Estimates for ideal, clean interfaces

* MnPS3 (001) (C2/m)/MgCl2 (0001) (P-3m1) stack: estimated r²SCAN+rVV10 separation work 0.2 J/m²
* SrAg5 (0001) (P6/mmm)/ThTe (111) (Pm-3m) stack: estimated r²SCAN+rVV10 separation work 2.2 J/m²